Surrogate-model predictions

When a pair made of substitutional C on the Zr site and substitutional La on the Zr site in m-zirconium oxide is calculated with ML-DFT-HSE06, the binding energy for C_{Zr}^{+} + La_{Zr}^{0} ⇌ (C_{Zr}–La_{Zr})^{+} (> 0 is attractive) is 1.4 eV.

When Al on Hf's site next to P on O's site in HfZrO4 [Pc] (an ordered alloy) is calculated with surrogate DFT-HSE06, the binding energy for neutral defects (> 0 is attractive) is 3.11 eV.

We ran surrogate DFT-HSE06 on P on O's site next to interstitial H in HfO2 [Pca21] and found that its binding energy for P_{O}^{-} + H_{i}^{+} ⇌ (P_{O}–H_{i})^{0} (> 0 is attractive) is 0.96 eV.

When a pair made of a vacancy on the S sublattice and the K interstitial in 2H-molybdenum(IV) sulfide is calculated with ML-predicted DFT-HSE06, the binding energy for V_{S}^{2-} + K_{i}^{+} ⇌ (V_{S}–K_{i})^{-} (> 0 is attractive) is 1.25 eV.

We ran ML-estimated DFT-HSE06 on a pair made of substitutional Zr on the In site and the Fe interstitial in bixbyite indium sesquioxide [Ia-3] and found that its binding energy for Zr_{In}^{+} + Fe_{i}^{0} ⇌ (Zr_{In}–Fe_{i})^{+} (> 0 is attractive) is 0.02 eV.

We ran surrogate DFT-HSE06 on a pair made of a Si-on-C antisite and the Cr interstitial in 4H-silicon carbide [P63mc] and found that its binding energy for E_F at the VBM (> 0 is attractive) is 0.96 eV.

We ran estimated DFT-HSE06 on a pair made of a substitutional Ag atom and a substitutional B atom in Ge (germanium) and found that its binding energy for neutral defects (> 0 is attractive) is 0.25 eV.

When P on O's site next to Se on O's site in cubic Y2O3 [Ia-3] is calculated with surrogate DFT-HSE06, the binding energy for P_{O}^{5+} + Se_{O}^{2+} ⇌ (P_{O}–Se_{O})^{7+} (> 0 is attractive) is 0.18 eV.

We ran ML-estimated DFT-HSE06 on La on B's site next to Zn on B's site in BN [F-43m] and found that its binding energy for La_{B}^{+} + Zn_{B}^{0} ⇌ (La_{B}–Zn_{B})^{+} (> 0 is attractive) is 1.13 eV.

We ran ML-DFT-HSE06 on a pair made of the Cu interstitial and the Li interstitial in monoclinic gallia and found that its binding energy for neutral defects (> 0 is attractive) is 0.93 eV.

We ran surrogate DFT-HSE06 on Ge on Al's site next to S on O's site in alpha-Al2O3 [R-3c] and found that its binding energy for Ge_{Al}^{+} + S_{O}^{0} ⇌ (Ge_{Al}–S_{O})^{+} (> 0 is attractive) is 0.55 eV.

We ran ML-DFT-HSE06 on a pair made of substitutional Ca on the Mg site and substitutional P on the Mg site in MgO (magnesia) and found that its binding energy for E_F at midgap (> 0 is attractive) is 0.28 eV.

We ran estimated DFT-HSE06 on Al on Zn's site next to N on O's site in wurtzite ZnO [P63mc] and found that its binding energy for E_F at the VBM (> 0 is attractive) is -1.44 eV.

When a pair made of substitutional Mg on the Sc site and the Be interstitial in cubic scandium(III) oxide [Ia-3] is calculated with surrogate DFT-HSE06, the binding energy for Mg_{Sc}^{-} + Be_{i}^{0} ⇌ (Mg_{Sc}–Be_{i})^{-} (> 0 is attractive) is 0.27 eV.

When Sr on Ga's site next to Zn on Ga's site in wurtzite GaN [P63mc] is calculated with ML-DFT-HSE06, the binding energy for neutral defects (> 0 is attractive) is 0.72 eV.

We ran ML-predicted DFT-HSE06 on a pair made of the Li interstitial and the Mn interstitial in InP (indium(III) phosphide) and found that its binding energy for neutral defects (> 0 is attractive) is 0.17 eV.

We ran ML-predicted DFT-HSE06 on a pair made of substitutional Nb on the Zn site and the Na interstitial in zinc-blende ZnS and found that its binding energy for E_F at midgap (> 0 is attractive) is -0.32 eV.

We ran ML-predicted DFT-HSE06 on Ag on W's site next to interstitial Ni in 2H-WS2 [P63/mmc] and found that its binding energy for E_F at the CBM (> 0 is attractive) is 0.83 eV.

We ran estimated DFT-HSE06 on Te on As's site next to W on Ga's site in zinc-blende GaAs [F-43m] and found that its binding energy for Te_{As}^{+} + W_{Ga}^{+} ⇌ (Te_{As}–W_{Ga})^{2+} (> 0 is attractive) is -0.07 eV.

We ran ML-DFT-HSE06 on a pair made of substitutional F on the O site and substitutional Si on the Zn site in InGaZnO4 (IGZO) [P2/m] (chemically ordered alloy) and found that its binding energy for F_{O}^{+} + Si_{Zn}^{2+} ⇌ (F_{O}–Si_{Zn})^{3+} (> 0 is attractive) is -0.77 eV.

When a pair made of substitutional C on the Si site and substitutional La on the Si site in sinoite (disilicon dinitride oxide) is calculated with surrogate DFT-HSE06, the binding energy for C_{Si}^{0} + La_{Si}^{-} ⇌ (C_{Si}–La_{Si})^{-} (> 0 is attractive) is 0.99 eV.

When a pair made of substitutional Ta on the Al site and a N interstitial in AlN (aluminum nitride) is calculated with estimated DFT-HSE06, the binding energy for Ta_{Al}^{2+} + N_{i}^{-} ⇌ (Ta_{Al}–N_{i})^{+} (> 0 is attractive) is 2.47 eV.

When Ge on Zn's site next to interstitial Fe in zinc-blende ZnSe [F-43m] is calculated with surrogate DFT-HSE06, the binding energy for E_F at midgap (> 0 is attractive) is -0.01 eV.

We ran surrogate DFT-HSE06 on interstitial C next to interstitial Li in C [Fd-3m] and found that its binding energy for neutral defects (> 0 is attractive) is 4.58 eV.

We ran ML-estimated DFT-HSE06 on a pair made of substitutional N on the Te site and substitutional Zr on the Cd site in CdTe (cadmium telluride) and found that its binding energy for E_F at the VBM (> 0 is attractive) is 0.82 eV.

When a pair made of the Cr interstitial and the N interstitial in rhombohedral lanthanum aluminum oxide is calculated with estimated DFT-HSE06, the binding energy for E_F at the VBM (> 0 is attractive) is -1.54 eV.

When a pair made of substitutional F on the Se site and substitutional Zr on the W site in 2H-tungsten diselenide [P63/mmc] is calculated with ML-DFT-HSE06, the binding energy for neutral defects (> 0 is attractive) is 2.11 eV.

When a pair made of substitutional Ga on the Te site and substitutional Hf on the Zn site in ZnTe (zinc telluride) is calculated with surrogate DFT-HSE06, the binding energy for E_F at the VBM (> 0 is attractive) is 0.33 eV.

When Y on Si's site next to a vacancy of Si in diamond cubic Si [Fd-3m] is calculated with estimated DFT-HSE06, the binding energy for neutral defects (> 0 is attractive) is 3.25 eV.

When a pair made of substitutional Li on the Be site and substitutional Zn on the Be site in α-beryllia is calculated with ML-predicted DFT-HSE06, the binding energy for E_F at midgap (> 0 is attractive) is -0.05 eV.

When Re on B's site next to interstitial Fe in cubic BAs [F-43m] is calculated with ML-DFT-HSE06, the binding energy for E_F at midgap (> 0 is attractive) is 0.59 eV.

When a pair made of substitutional Mg on the Si site and substitutional Sr on the Zr site in zircon (ZrSiO4) is calculated with ML-estimated DFT-HSE06, the binding energy for Mg_{Si}^{-} + Sr_{Zr}^{2-} ⇌ (Mg_{Si}–Sr_{Zr})^{3-} (> 0 is attractive) is -0.26 eV.